Estimated by a model fitted to DFT

crystal & method & remark & work of separation [J/m²] \\
\hline
Fm-3m Rh(110) on Cmcm La3TaO7(001) & ML-predicted r2SCAN+rVV10 & this method failed a lab check: work of separation & 2.18 \\
Fm-3m KI(110) on Fm-3m KCl(110) & ML-predicted r2SCAN+rVV10 & - & 0.22 \\
Pnnm PtGe2(110) on Fm-3m AgBr(100) & ML-predicted r2SCAN+rVV10 & this method failed a lab check: work of separation & 0.76 \\
R-3m As(0001) on P63/mmc Ru(0001) & ML-predicted r2SCAN+rVV10 & - & 2.12 \\
P4/mmm MnIr(110) on C2/m ZnV2O6(001) & ML-predicted r2SCAN+rVV10 & this method failed a lab check: work of separation & 1.73 \\
NdPt₂(110)/Ti₂GaC(0001) stack & ML-predicted r2SCAN+rVV10 & - & 4.26 \\
YB₆(110)/TmMg(100) stack & ML-predicted r2SCAN+rVV10 & - & 3.52 \\
CsAuCl₃(112)/ScTaO₄(110) stack & ML-predicted r2SCAN+rVV10 & - & 0.33 \\
Pt₂Si(100)/Li₂S(110) stack & ML-predicted r2SCAN+rVV10 & this method failed a lab check: work of separation & 1.14 \\
BaMg₂Sb₂(0001)/CaZn₂As₂(101̄1) stack & ML-predicted r2SCAN+rVV10 & - & 0.79 \\
P4/mbm Mo3B2(201) on Fd-3m ZnRh2O4(110) & ML-predicted r2SCAN+rVV10 & this method failed a lab check: work of separation & 4.02 \\
CuAl(101̄)/AlB₂(0001) stack & ML-predicted r2SCAN+rVV10 & - & 2.45 \\
LaTe(100)/NbAs₂(101̄) stack & ML-predicted r2SCAN+rVV10 & - & 1.56 \\
Pt₃Ge(101)/BaCu₂O₂(100) stack & ML-predicted r2SCAN+rVV10 & this method failed a lab check: work of separation & 1.58 \\
Al₃Sc(111) coating on InTaO₄(010) & ML-predicted r2SCAN+rVV10 & this method failed a lab check: a work of adhesion's change between two substrates & 2.02 \\
Ni₃Se₂(101̄1)/PbClF(001) stack & ML-predicted r2SCAN+rVV10 & this method failed a lab check: work of separation & 0.64 \\
Cmce CoGe2(201) on Fm-3m Al(110) & ML-predicted r2SCAN+rVV10 & - & 2.37 \\
Pnma BaI2(101) on I4/mmm SrO2(001) & ML-predicted r2SCAN+rVV10 & - & 0.34 \\
Pm-3m YbIn(110) on Pm-3m TiRu(110) & ML-predicted r2SCAN+rVV10 & - & 2.95 \\
WC(101̄0)/RbHoSe₂(101̄4) stack & ML-predicted r2SCAN+rVV10 & this method failed a lab check: work of separation & 0.79 \\
Al(111) coating on Ni₂Si(101) & ML-predicted r2SCAN+rVV10 & this method has passed no lab check, and failed one on pairs that react & 3.13 \\
t-ZrO₂(101)/RbN₃(100) stack & ML-predicted r2SCAN+rVV10 & - & 0.73 \\
TmN(100)/SiC(110) [F4̄3m] stack & ML-predicted r2SCAN+rVV10 & - & 1.72 \\
Si₂N₂O(100)/Ga₄GeO₈(001) stack & ML-predicted r2SCAN+rVV10 & - & 2.14 \\